{"compound": "Na2RhH2", "space_group": "I4/mmm", "system": "(211) face", "method": "ML-r2SCAN+rVV10", "surface energy [J/m2]": 0.54}